This thesis concerns Zn0.9Cd0.1Se, which has an ML-estimated band-gap energy of 2.50 eV.
This thesis concerns AgSe0.03Br0.97, which has an ML-estimated band-gap energy of 2.35 eV.